Surrogate-model predictions

Compound  Functional  Work of separation W$_{sep}$ [J m-2]
Fd-3m NdPt2(110) on R-3m LiPb(01-12)  estimated r2SCAN+rVV10  1.95
P6$_{3}$mc CuI(10$\bar{1}$0) covered by Fmmm Cs$_{2}$P$_{3}$(111)  estimated r2SCAN+rVV10  0.33